Estimates for ideal, clean interfaces

estimated r2SCAN+rVV10 predicts that a rhombohedral Sb2Te2Se(0001)/rhombohedral Bi2Te2S(0001) junction has a work of separation of 0.32 J/m².

estimated r2SCAN+rVV10 gives P-421c Pd4Se(001) on Pm-3n V3Sb(100) a work of separation of 4.33 J/m².

estimated r2SCAN+rVV10 gives a cubic InP(110)/rhombohedral BaTiO3(11-20) junction a work of separation of 1.13 J/m².

estimated r2SCAN+rVV10 gives an orthorhombic BaPd(010)/tetragonal BAsO4(100) junction (remark: this method failed a lab check: work of separation) a work of separation of 0.98 J/m².